Output of a DFT surrogate for real and hypothetical materials.

Pd5Zn (space group Cmmm)
functional: ML-r2SCAN meta-GGA
interband contribution to ε_2 at 5 eV: 5.11

Sc3V4Pd10Pt (space group Imm2, orthorhombic)
functional: ML-r2SCAN meta-GGA
interband contribution to ε_2 at 5 eV: 8.5

Mo6Al2B (space group Fm-3m)
functional: ML-r2SCAN meta-GGA
interband contribution to ε_2 at 5 eV: 11.5

Mg2VIn8 (space group P4/mmm, tetragonal)
functional: ML-r2SCAN meta-GGA
interband contribution to ε_2 at 5 eV: 2.62

YSc3Ni8 (space group R3m, rhombohedral)
functional: ML-r2SCAN meta-GGA
interband contribution to ε_2 at 5 eV: 7.53

Sr6Mg6In10Co3Te3 (space group Cm, monoclinic)
functional: ML-r2SCAN meta-GGA
interband contribution to ε_2 at 5 eV: 4.80

SnNbTe2 (space group P63/mmc)
functional: ML-r2SCAN meta-GGA
interband contribution to ε_2 at 5 eV: 10.8

Ta4Cr7Ga2CN2 (space group P-3m1)
functional: ML-r2SCAN meta-GGA
interband contribution to ε_2 at 5 eV: 10.8

ScYZn6 (space group P-6m2, hexagonal)
functional: ML-r2SCAN meta-GGA
interband contribution to ε_2 at 5 eV: 8.00

HfNi4Zn (space group F-43m, cubic)
functional: ML-r2SCAN meta-GGA
interband contribution to ε_2 at 5 eV: 9.4

MgBi8 (space group I4/mmm, tetragonal)
functional: ML-r2SCAN meta-GGA
interband contribution to ε_2 at 5 eV: 3.26

NdZr2Ga6 (space group P6/mmm)
functional: ML-r2SCAN meta-GGA
interband contribution to ε_2 at 5 eV: 11.6

ZrMgHfAg (space group P4mm, tetragonal)
functional: ML-r2SCAN meta-GGA
interband contribution to ε_2 at 5 eV: 5.55

Hf8Ga2O3N3 (space group P-3m1)
functional: ML-r2SCAN meta-GGA
interband contribution to ε_2 at 5 eV: 5.15

La2Au3Zn6 (space group P-62m, hexagonal)
functional: ML-r2SCAN meta-GGA
interband contribution to ε_2 at 5 eV: 6.28

Cu3GaO3 (space group C2/m)
functional: ML-r2SCAN meta-GGA
interband contribution to ε_2 at 5 eV: 3.91

Y2GaRu3 (space group R-3m, rhombohedral)
functional: ML-r2SCAN meta-GGA
interband contribution to ε_2 at 5 eV: 7.31

Y12Ti2Mn3Zn4Sb8 (space group P1)
functional: ML-r2SCAN meta-GGA
interband contribution to ε_2 at 5 eV: 8.8

Y3Rh8Bi (space group R3m)
functional: ML-r2SCAN meta-GGA
interband contribution to ε_2 at 5 eV: 8.43

Ca2Cu4InGa3 (space group P-4m2)
functional: ML-r2SCAN meta-GGA
interband contribution to ε_2 at 5 eV: 6.32

Ti2ZrAg8 (space group C2/m)
functional: ML-r2SCAN meta-GGA
interband contribution to ε_2 at 5 eV: 7.45

BiSc3Se2 (space group I4/mmm, tetragonal)
functional: ML-r2SCAN+rVV10
interband contribution to ε_2 at 5 eV: 7.68

LaPdGe3 (space group I4mm, tetragonal)
functional: ML-r2SCAN meta-GGA
interband contribution to ε_2 at 5 eV: 8.26

AlTiCoSn (space group Pmmm)
functional: ML-r2SCAN meta-GGA
interband contribution to ε_2 at 5 eV: 12.5

Nb2PdCu (space group P4/mmm, tetragonal)
functional: ML-r2SCAN meta-GGA
interband contribution to ε_2 at 5 eV: 10.3

Mg2Ir12Si7 (space group P-6)
functional: ML-r2SCAN meta-GGA
interband contribution to ε_2 at 5 eV: 9.5

Si9Sb4Ir2Pd9 (space group P4/mmm, tetragonal)
functional: ML-r2SCAN meta-GGA
interband contribution to ε_2 at 5 eV: 8.9

Sc2GaB6 (space group Pbam, orthorhombic)
functional: ML-r2SCAN meta-GGA
interband contribution to ε_2 at 5 eV: 9.1

Sr5Ga2Al3Sn (space group P-6m2, hexagonal)
functional: ML-r2SCAN meta-GGA
interband contribution to ε_2 at 5 eV: 4.67

YLuZr2N4 (space group Imma, orthorhombic)
functional: ML-r2SCAN meta-GGA
interband contribution to ε_2 at 5 eV: 4.61

Zr2Au2Al (space group P4/mbm, tetragonal)
functional: ML-r2SCAN meta-GGA
interband contribution to ε_2 at 5 eV: 8.29

La5Zn4GaSn3Pt4 (space group P-3m1, trigonal)
functional: ML-r2SCAN meta-GGA
interband contribution to ε_2 at 5 eV: 8.38